Estimated by a model fitted to DFT

compound; functional; interfacial work of separation [J/m2]
P4/nmm TaMoN(001) on Pm-3m TaIr3(100); ML-predicted r²SCAN+rVV10; 3.1
P63/mmc Ho(10-11) on P63/mmc Ti2AlC(0001); ML-predicted r²SCAN+rVV10; 3.1